Compound; Functional; Remark; Hole barrier [eV]
YB2(10-10) [P6/mmm] on a ScAlN2(010) [Pmc21] [wurtzite (10-10)] substrate; ML-r2SCAN+rVV10 with HSE06 band edges; this method failed a lab check; 2.42
Pm-3m SrTl(111) on Fddd RuGa2(010); ML-r2SCAN+rVV10 with HSE06 band edges; this method failed a lab check; -0.26
Ag(110) [Fm-3m] on a ZnRh2O4(111) [Fd-3m] substrate; ML-r2SCAN+rVV10 with HSE06 band edges; this method failed a lab check; 1.37
PtCoO2(01-12) [R-3m] on a MgF2(101) [P42/mnm] substrate; ML-r2SCAN+rVV10 with HSE06 band edges; this method failed a lab check; 5.78